These calculated values have been blurred a little, so none is exact

crystal, space group, system, method, remark, result
α-quartz SiO2, -, substitutional Sn on the Si site adjacent to F on the O sublattice, approximate HSE06, the host may rearrange around F_O–Sn_Si(-1), binding energy (positive if they attract) (F_O(-1) + Sn_Si(0) → F_O–Sn_Si(-1)) 2.66 eV
wurtzite ZnO, -, Cu on Zn's site next to S on O's site, approximate HSE06, Cu_Zn–S_O can rearrange into a lower defect, pair binding energy for a Fermi level at the conduction band's bottom -0.01 eV
β-Ga2O3, C2/m, Al_Ga-Zn_Ga complex, approximate HSE06, -, binding energy (positive if they attract) (Al_Ga(0) + Zn_Ga(0) → Al_Ga–Zn_Ga(0)) 0.29 eV
monoclinic HfO2, -, La on Hf's site next to W on Hf's site, approximate HSE06, -, defect-pair binding energy for La_Hf(0) + W_Hf(+2) → La_Hf–W_Hf(+2) 0.59 eV